Rough figures, taken from calculations and perturbed at random.

According to approximate DFT-r2SCAN, the energy at the top of the highest solute-atom jump for vacancy-assisted diffusion of substitutional rhenium on niobium sites in bcc niobium equals about 2.0 eV.
For Si on Al's site next to Y on Al's site in alpha-Al2O3 (R-3c), the approximate DFT-HSE06 binding energy of the complex for neutral pair from neutral constituents (positive if bound) is about 0.7 eV.
We consider Ga for Si in plane 4 (site 1, with 2 Ge and 2 Si as neighbours) at a contact of amorphous Ti0.50(Si,Ge)0.50 on Si0.5Ge0.5, sample 14, for which the approximate r²SCAN (VASP, unrelaxed, k points: 4) shift in the Schottky barrier for electrons is about 0.55 eV.
Next is the Li_{Be}–V_{O} pair in wurtzite beryllium oxide, where approximate PBE0 puts the E(+/0) - E_VBM at 4.78 eV.
The value we adopt for the approximate DFT-r2SCAN E(d = 3.33 Å) − E(nearest pair) for q = -2 (lowest found) of Be on B's site next to C on N's site in h-BN (P63/mmc) is about -1.06 eV.
With exchange and correlation described by approximate DFT-HSE06, the binding energy of the complex for (C_{O}–Li_{i}) (q = -1) from C_{O} (q = -2) + Li_{i} (q = +1) (positive if bound) for the C_{O}–Li_{i} pair in monoclinic hafnium oxide (No. 14) is 0.7 eV.
According to approximate DFT-HSE06, the E_CBM - E(4+/+) for the Al_{Si}–Si_{C} pair in 4H-silicon carbide (remark: Al_Si–Si_C(+4) may not be converged) equals about 3.42 eV.
We report the approximate DFT-HSE06 binding energy of the complex for (Si_{In}–V_{As}) (q = 0) from Si_{In} (q = +1) + V_{As} (q = +1) + 2 e⁻ (positive if bound) for the Si_{In}–V_{As} pair in CuAu-type InGaAs2 (an ordered alloy) (remark: the host may rearrange around Si_In–v_As(0)) as about -0.71 eV.
